Calculated results with some random noise added

Q: What does approximate HSE06 give for a complex of Si-site B and Si-site P (B_Si–P_Si) in 3C-SiC (No. 216) (remark: at or just beyond a band edge in HSE06)?
A: The E(0/1+) - E_VBM is 0.79 eV.

Task: estimate the approximate HSE06 result for a complex of Al-site Y and Al-site Zn (Y_Al–Zn_Al) in α-Al2O3 (No. 167).
Answer: E_bind (Y_Al^× + Zn_Al′ ⇌ (Y_Al-Zn_Al)′, energy cost of separating the pair) -0.02 eV

Q: What does approximate HSE06 give for a complex of Hf-site Al and Hf-site Si (Al_Hf–Si_Hf) in ferroelectric orthorhombic HfO2?
A: The E_bind (neutral defects, energy cost of separating the pair) is 0.15 eV.

Q: What does approximate HSE06 give for a complex of Zr-site Hf and Zr-site La (Hf_Zr–La_Zr) in monoclinic ZrO2?
A: The E_bind (Hf_Zr^× + La_Zr^× ⇌ (Hf_Zr-La_Zr)^×, energy cost of separating the pair) is 0.44 eV.

Task: estimate the approximate HSE06 result for a complex of O-site N and Hf-site W (N_O–W_Hf) in hafnium zirconium oxide HfZrO4 (No. 7) (alloy with ordered site occupancy) (remark: a level of N_O–W_Hf may be missing).
Answer: E(1+/3+) - E_VBM 1.94 eV

Q: What does approximate r2SCAN give for Ru interstitial migration in gallium nitride GaN (No. 186) (wurtzite, +2 charge state) (remark: At the highest saddle the closed shell isn't the lowest electronic state; If the spin changes on the way, to 2 unpaired electrons, the barrier in r2SCAN could be as low as 2.25 eV; If the spin changes on the way, to 2 unpaired electrons, the barrier in HSE06 could be as low as 2.46 eV)?
A: The migration barrier in the (0 0 1) plane is 2.7 eV.